Formula  Symmetry  System  Theory  Remark  Result
Cu<sub>2</sub>MgZnSe<sub>4</sub>  Pmn2<sub>1</sub>  Cu vacancy hopping, ion charge: 1, path: the easiest  ML-HSE06 on a learned potential's paths  -  migration barrier E<sub>m</sub> 0.73 eV
BaCr<sub>4</sub>Fe<sub>8</sub>  I4/mmm  -  ML-r²SCAN  -  predicted band-gap energy 0.00 eV
monolayer MoS2 on Rh(111)  -  -  ML-r2SCAN+rVV10 with HSE06 band edges  this method failed a lab check  n-type barrier height 0.86 eV
YRh<sub>5</sub>  F-43m  -  ML-r²SCAN  -  shear modulus 85 GPa
SrZn2P2  P-3m1  (0001) surface  ML-r²SCAN  -  VBM depth below vacuum 4.74 eV
Zn<sub>6</sub>Hg<sub>3</sub>PbO<sub>10</sub>  R3c  (01-12)-oriented surface, from the bulk band edges  ML-r²SCAN  -  VBM depth below vacuum 5.53 eV
AsPO<sub>2</sub>S<sub>2</sub>  C2  (10-1)-oriented surface  ML-r²SCAN  -  VBM depth below vacuum 6.63 eV
FeNb<sub>3</sub>O<sub>9</sub>  P2<sub>1</sub>  -  ML-r2SCAN+rVV10  -  bulk modulus 101 GPa